Crystal  Space group  Method  Result
monoclinic Al3 Ir2 Si2  C2/m, no. 12  ML-r²SCAN  plasma frequency 4.75 eV
Ti8Zn4BN3  P-3m1  ML-r²SCAN  plasma frequency 2.56 eV
orthorhombic Au6 Ca1 Sr5  Immm, no. 71  ML-r²SCAN  plasma frequency 5.23 eV
trigonal Cr8 Hf1 Nb3  P3m1, no. 156  ML-r²SCAN  plasma frequency 2.79 eV
tetragonal Ba1 Be12 Ga5 Mn2  I4/mmm, no. 139  ML-r²SCAN  unscreened plasma frequency ω$_p$ from the r²SCAN functional 2.96 eV
MoSnGe  Fdd2  ML-r²SCAN  plasma frequency 2.32 eV
trigonal C4 N7 Ti9 Zr5  P3m1, no. 156  ML-r²SCAN  plasma frequency 3.03 eV
Ca16Zn7InRh16  Immm  ML-r²SCAN  plasma frequency 2.89 eV
tetragonal Pt5 V4 Zn1  P4/mmm, no. 123  ML-r²SCAN  plasma frequency 3.85 eV
rhombohedral Co5 P1 Si9  R3m, no. 160  ML-r²SCAN  plasma frequency 4.90 eV
tetragonal C12 Mo2 Sc4 Sn3 W3 Zr6  P4mm, no. 99  ML-r²SCAN  plasma frequency 3.01 eV
orthorhombic Ag1 Mg1  Pmmn, no. 59  ML-r²SCAN  plasma frequency 7.87 eV